Estimates, from a fitted model

Columns: ML-estimated band gap [eV]; ML-estimated ΔH_f [eV atom⁻¹]
NaTaS2O7 4.24, -2.01
LiMn(SeS3)2 1.81, -0.43
PbCd3Rb4I12 2.54, -1.08
ZnS9 2.57, -0.19
Ag3SBr0.24I0.76 1.03, -0.20
SnRb2I3Cl3 1.91, -1.34
CdBi2Se4 0.63, -0.41
MgGe0.92Sn0.08N2 3.87, -0.76
NbCsSe2S7 1.77, -0.65
CuIr1.53Cr0.47S4 0.41, -0.52
BiCl 0.58, -0.64
ZnMgBeN2 3.31, -0.79
Nd1.94Gd0.06Sn2O7 4.56, -2.90
BeAg2Sn0.98Si0.02S4 (No. 82) 2.32, -0.53
Na2Cd3(SO3)4 4.85, -1.57
TaRb2Sm2F13 7.04, -3.78
Mn0.9Pr0.1Se 2.05, -0.95
Ag2Sr3Ge2Se8 1.93, -1.10
Mn0.31Fe0.69Te (F-43m) 0.86, -0.23
NiAg2SiSe4 (No. 82) 1.15, -0.33
InBaTe3 1.17, -1.06
GaAs0.67P0.33 1.82, -0.46
Al2Y4K6P6S27 3.04, -1.27
AsGePt 0.71, -0.47